ML-r2SCAN predicts that Ag₂ZnGa₂ (space group Cmc2₁, orthorhombic) has an imaginary part of the interband dielectric function at 0.5 eV of 108.
ML-r2SCAN gives Ca₂Pd₃GaMg₄ (space group R32, rhombohedral) an imaginary part of the interband dielectric function at 0.5 eV of 104.
ML-r2SCAN predicts that ZrSiGa₅ (space group P4/mmm, tetragonal) has an imaginary part of the interband dielectric function at 0.5 eV of 106.
ML-r2SCAN gives NaPdIn₂ (space group Fm-3m, cubic) an imaginary part of the interband dielectric function at 0.5 eV of 30.5.
ML-r2SCAN predicts that ZrTa₂Nb₃Ni₉C₄ (space group I4/mmm, tetragonal) has an imaginary part of the interband dielectric function at 0.5 eV of 60.
ML-r2SCAN gives Sr₆V₇Ge₃Sb₉Rh₁₃ (space group Pmm2, orthorhombic) an imaginary part of the interband dielectric function at 0.5 eV of 28.0.
ML-r2SCAN predicts that Sc₆Ni₁₈Si₁₁ (space group Immm, orthorhombic) has an imaginary part of the interband dielectric function at 0.5 eV of 74.
ML-r2SCAN predicts that Sr₂AgGe₂ (space group C2/m, monoclinic) has an imaginary part of the interband dielectric function at 0.5 eV of 12.6.
ML-r2SCAN predicts that Mn₃Co₄NiAs₂P₆ (space group Cmmm, orthorhombic) has an imaginary part of the interband dielectric function at 0.5 eV of 42.8.
ML-r2SCAN predicts that ScInGa6 (space group Pmm2) has an imaginary part of the interband dielectric function at 0.5 eV of 134.
ML-r2SCAN predicts that V4C3Mo (space group Pmmm) has an imaginary part of the interband dielectric function at 0.5 eV of 71.
ML-r2SCAN predicts that Co₂Ir₃Si (space group R-3m, rhombohedral) has an imaginary part of the interband dielectric function at 0.5 eV of 87.
ML-r2SCAN gives Ni₁₅In₄Se (space group P4/mmm, tetragonal) an imaginary part of the interband dielectric function at 0.5 eV of 75.
ML-r2SCAN predicts that TaIrZn (space group Cmcm) has an imaginary part of the interband dielectric function at 0.5 eV of 38.8.
ML-r2SCAN gives Ba₄SrIrPdAu₁₂ (space group P-6m2, hexagonal) an imaginary part of the interband dielectric function at 0.5 eV of 36.4.
ML-r2SCAN+rVV10 gives Sn₅As₄Hg (space group Immm, orthorhombic) an imaginary part of the interband dielectric function at 0.5 eV of 66.